Surrogate-model predictions for possibly hypothetical materials

[ML-r2SCAN meta-GGA] ZnAl₂HfN₄ in No. 7: electronic permittivity by r2SCAN = 5.21
[ML-r2SCAN meta-GGA] BGa₃P₄ in No. 215: electronic permittivity by r2SCAN = 9.7
[ML-r2SCAN meta-GGA] SrPdCr₂O₈ in No. 2: electronic permittivity = 4.95
[ML-r2SCAN meta-GGA] Sr4PbO5 in F-43m: electronic permittivity by r2SCAN = 4.09
[ML-HSE06 hybrid DFT] CsAlSiS₄ in No. 33: electronic permittivity = 3.70
[ML-r2SCAN meta-GGA] As₂P₂Ru in No. 2: electronic permittivity = 17.7
[ML-HSE06, on the structure from r2SCAN+U] NaNi₂O₄ in No. 74: electronic permittivity = 5.64
[ML-r2SCAN and r2SCAN+rVV10] Ge₂Te₅ in No. 36: electronic permittivity = 15.2
[ML-r2SCAN meta-GGA] KTaN₂ in No. 166: electronic permittivity by r2SCAN = 7.76
[ML-r2SCAN meta-GGA] Gd2Ge2O7 in C2/m: electronic permittivity = 3.40
[ML-r2SCAN meta-GGA] AlTiTaN₄ in No. 74: electronic permittivity by r2SCAN = 10.5
[ML-HSE06 hybrid DFT] GdInF₆ in No. 225: electronic permittivity = 1.90